Estimates for ideal, clean interfaces

ML-r2SCAN+rVV10 gives Pm-3m YZn(100) on Cmcm Pd3Te2(010) an interfacial work of separation of 3.4 J/m2.
ML-r2SCAN+rVV10 gives a P-6m2 WC(10-10)/P63/mmc Na3P(0001) junction (remark: this method failed a lab check: work of separation) an interfacial work of separation of 1 J/m2.
ML-r2SCAN+rVV10 predicts that Zn(0001)/diamond-structured C(001) (remark: this method failed its lab check) has an interfacial work of separation of 1.6 J/m2.
ML-r2SCAN+rVV10 gives C2/c Cu6Sn5(001) on Pm-3m LaMg(110) an interfacial work of separation of 2.2 J/m2.
ML-r2SCAN+rVV10 predicts that a Pm-3m VTc(100)/Pnma FeB(110) junction has an interfacial work of separation of 5.6 J/m2.
ML-r2SCAN+rVV10 gives a Fd-3m SrPd2(100)/Fd-3m ZnAl2O4(110) junction (remark: this method failed a lab check: work of separation) an interfacial work of separation of 1.5 J/m2.
ML-r2SCAN+rVV10 gives a Fm-3m TiN(100)/P4/mmm TiAl(101) junction an interfacial work of separation of 2 J/m2.
ML-r2SCAN+rVV10 gives Ru(0001)/LaGaO3(120) (remark: this method failed a lab check: a work of adhesion's change between two substrates) an interfacial work of separation of 1.7 J/m2.
ML-r2SCAN+rVV10 gives a P63/mmc TiSe(10-10)/Cmcm HfGe2(001) junction an interfacial work of separation of 1.3 J/m2.
ML-r2SCAN+rVV10 predicts that I4/mmm WSi2(101) on R-3m KLaS2(10-14) (remark: this method failed a lab check: work of separation) has an interfacial work of separation of 0.9 J/m2.
ML-r2SCAN+rVV10 gives a P4/mmm NbIr(110)/Pnma Ni3B(011) junction an interfacial work of separation of 4.8 J/m2.
ML-r2SCAN+rVV10 gives CoAl(110)/Y-terminated YB2(11−21) (remark: this method has passed no lab check, and failed one on pairs that react) an interfacial work of separation of 1.9 J/m2.
ML-r2SCAN+rVV10 predicts that a Pnma CsPbBr3(010)/P4/nmm LaSF(001) junction has an interfacial work of separation of 0.6 J/m2.
ML-r2SCAN+rVV10 predicts that a Fm-3m Pt(111)/Pbam Y4C5(110) junction has an interfacial work of separation of 3.6 J/m2.
ML-r2SCAN+rVV10 predicts that Fm-3m Yb(111) on Fm-3m Au(100) has an interfacial work of separation of 3 J/m2.
ML-r2SCAN+rVV10 gives a Pnma ZrGe(010)/P3221 SiO2(10-10) junction (remark: this method failed a lab check: work of separation) an interfacial work of separation of 2.7 J/m2.
ML-r2SCAN+rVV10 gives a Fm-3m Cu(111)/C2/m TaAs2(10-1) junction an interfacial work of separation of 2 J/m2.
ML-r2SCAN+rVV10 predicts that a P63/mmc Sc2O2S(0001)/I41/amd TbVO4(100) junction has an interfacial work of separation of 1.1 J/m2.
ML-r2SCAN+rVV10 predicts that a Fm-3m CoSi2(111)/P-3m1 CaCd2As2(0001) junction (remark: this method failed a lab check: work of separation) has an interfacial work of separation of 1.4 J/m2.
ML-r2SCAN+rVV10 gives Fm-3m Al(110) on P-6m2 WC(10-10) an interfacial work of separation of 3.3 J/m2.
ML-r2SCAN+rVV10 predicts that a Pm-3m HoTl(111)/R-3m Bi(0001) junction has an interfacial work of separation of 1.5 J/m2.
ML-r2SCAN+rVV10 gives a P6222 TaGe2(0001)/P4/mmm PdHg(110) junction an interfacial work of separation of 2.4 J/m2.
ML-r2SCAN+rVV10 gives Sn(100) on Sr-ended SrZrO3(010) (orthorhombic perovskite structure) (remark: this method failed a lab check: a work of adhesion's change between two substrates) an interfacial work of separation of 0.7 J/m2.
ML-r2SCAN+rVV10 gives a P63/mcm Zr5Si3(0001)/P-6m2 LiPd(0001) junction an interfacial work of separation of 3.6 J/m2.